Surrogate-model predictions

crystal  theory  remark  result
Pm-3m Cu3Au(110) on Pca21 ZrO2(210)  ML-estimated r2SCAN+rVV10  this method failed a lab check: work of separation  ideal work of separation (W_sep) 1.3 J m⁻²
cubic VTc(110) on orthorhombic ThS2(100)  ML-estimated r2SCAN+rVV10  this method failed a lab check: work of separation  ideal work of separation (W_sep) 2.2 J m⁻²
Cmcm NbB(001) on P63/mmc Be(0001)  ML-estimated r2SCAN+rVV10  -  ideal work of separation (W_sep) 3.66 J m⁻²
Hf(0001)/C-terminated antiperovskite-type Ti3AlC(001) interface  ML-estimated r2SCAN+rVV10  this method has passed no lab check, and failed one on pairs that react  separation work 3.73 J m⁻²
Pm-3m Ni3Si(100) on F-43m GaP(100)  ML-estimated r2SCAN+rVV10  this method failed a lab check: work of separation  ideal work of separation (W_sep) 3.77 J m⁻²
orthorhombic ScGe(001) on cubic LiTl(100)  ML-estimated r2SCAN+rVV10  -  ideal work of separation (W_sep) 1.2 J m⁻²
rhombohedral Ga2O3(0001) on trigonal GaPO4(0001)  ML-estimated r2SCAN+rVV10  -  ideal work of separation (W_sep) 2.7 J m⁻²
rhombohedral PdCoO2(0001) on orthorhombic PtSi(100)  ML-estimated r2SCAN+rVV10  -  ideal work of separation (W_sep) 4.63 J m⁻²
Pt(111)/MnP-type PtSi(111) interface  ML-estimated r2SCAN+rVV10  this method has passed no lab check, and failed one on pairs that react  separation work 3.65 J m⁻²
Rh(111)/ζ-Fe2N-type W2C(101) interface  ML-estimated r2SCAN+rVV10  this method has passed no lab check, and failed one on pairs that react  separation work 4.86 J m⁻²
hexagonal WC(10-10) on monoclinic NbSb2(20-1)  ML-estimated r2SCAN+rVV10  -  ideal work of separation (W_sep) 2.01 J m⁻²
cubic YPd3(100) on monoclinic MoO2(010)  ML-estimated r2SCAN+rVV10  -  ideal work of separation (W_sep) 2.17 J m⁻²